Machine-learning estimates for materials that may not exist (not calculations)

compound & space group & system & theory & remark & result \\
\hline
Cs₃OsF₇ & P4/mbm, no. 127 & fluorine interstitial (Fᵢ) & ML-HSE06 & further charges may be stable & transition level ε(0/1-) measured from the VBM 1.0 eV \\
In₀.₅₅Ga₀.₂₇Sn₀.₁₂La₀.₀₆O₁.₅₆ glass & - & - & ML-r2SCAN+rVV10 & a learned potential made the glass & formation energy per atom -2.0 eV per atom \\
K₂ScF₅ & P4/mmm, no. 123 & - & ML-GW (G₀W₀@r2SCAN) & - & predicted electronic band gap 11.1 eV \\
Al₅As₃S₃ & Pmm2, no. 25 & substitutional silicon on the aluminum site (SiAl) & ML-r2SCAN with HSE06 band edges & further charges may be stable & transition level ε(0/1-) measured from the VBM 2.1 eV \\
La₄AgTe₂Se & P2/m, no. 10 & - & ML-r2SCAN+rVV10 & - & heat of formation -1.5 eV per atom \\
Zr₃TeRh₂Ga₂Al & Amm2, no. 38 & - & ML-r²SCAN & - & ω_p 2.6 eV \\
Cmce Bi2TeO6(010) on Pm-3m CsAu(110) & - & - & ML-r2SCAN+rVV10 & this method failed a lab check & work of separation 0.9 J/m² \\
Y₀.₅₈Sr₀.₂₈Si₀.₀₈La₀.₀₆O₁.₄ glass & - & - & ML-r²SCAN & a learned potential made the glass & predicted E_gap (incl. tail states) 3.8 eV \\
In₀.₄₆Mg₀.₂₄Ga₀.₂₂Sn₀.₀₈O₁.₄₂ glass & - & - & ML-r2SCAN+rVV10 & a learned potential made the glass & formation energy per atom -2.0 eV per atom \\
Hf (0001) bonded to Ta-terminated Ta₂B (001) & - & - & ML-r2SCAN+rVV10 & this method failed a lab check & work of separation 4.3 J/m² \\
ordered Sn₀.₇₅Ge₀.₂₅O₂ & Immm, no. 71 & substitutional aluminum on the germanium site (AlGe) & ML-HSE06 & further charges may be stable & transition level ε(1+/0) measured from the VBM 0.1 eV \\
BaGe(AsO₄)₂ & C2/m, no. 12 & - & ML-r²SCAN & - & heat of formation -1.9 eV per atom \\